# Learned estimates of DFT results for possibly hypothetical materials (not simulated directly)

crystal	symmetry	case	theory	remark	result
(31-2)-oriented monoclinic C5H8O3 surface	C2/c, monoclinic	from the bulk band edges	ML-r²SCAN	-	ionization energy 6.60 eV
cubic Li2Te(110)/cubic ZnS(110) heterojunction	-	-	ML-r2SCAN+rVV10 with HSE06 band edges	-	valence offset (film less substrate) 0.81 eV
CdAlSiAs3	Cc	-	ML-HSE06, on the structure from r2SCAN+rVV10	-	electronic permittivity in HSE06 9.8
TiIr on GaN(000-1)	-	-	ML-r2SCAN with HSE06 band edges	this method failed a lab check	electron barrier 0.70 eV